Crystal	Symmetry	System	Functional	Remark	Result
HfSiO4/La3Hf interface, with 2 interfacial O atoms per nm²	-	-	ML-DFT (r2SCAN)	a learned potential made the glass	work of separation W_sep without relaxation 2.80 J m-2
melt-quenched amorphous (Nb2O5)0.75(Ga2O3)0.102(SiO2)0.148	-	-	ML-r2SCAN with HSE06's shift	a learned potential made the glass; this method failed a lab check	estimated Tauc gap 4.24 eV
ordered CdSe0.25S0.75	R3m	Li-on-Cd substitution (Li(Cd)), growth conditions giving the lowest defect formation energy	ML-r2SCAN+rVV10 with HSE06 band edges	further charges may be stable	formation energy with the Fermi level at midgap 0.30 eV
Na4ZrO4	Cmcm	-	ML-hybrid DFT (HSE06)	-	estimated E_g 4.50 eV
Ti6Ge5(010) [Ibam] on KLaS2(10-14) [R-3m]	-	-	ML-r2SCAN+rVV10	this method failed a lab check	work of interfacial separation 0.95 J m-2
Sr2Sc2O5	Cmce	-	ML-DFT (r2SCAN)	-	κ_L (avg., isotopically pure, 300 K, r2SCAN-BTE) 2.74 W m⁻¹ K⁻¹
Bi3GaO6	P31c	interstitial Ti	an ML model of the study of a defect (r2SCAN, against HSE06's band edges)	further charges may be stable	ΔE_f of the defect at midgap under optimal growth conditions for its formation 2.07 eV
LiBa2ReN4	P21/m	Mn-on-Li substitution (Mn(Li)), growth conditions giving the lowest defect formation energy	ML-r2SCAN with HSE06 band edges	further charges may be stable	formation energy with the Fermi level at midgap -0.63 eV